At the ML-r²SCAN+rVV10 level, hexagonal Sr6As2PN (P-62c) shows a G of 27 GPa.